formula; space group; functional; static k value
tetragonal NiPt3S4 (nickel platinum sulfide); #84; ML-DFT-r2SCAN; 17.8
mullite-type Mn2O5Y; -; ML-r2SCAN+U and HSE06; 13.8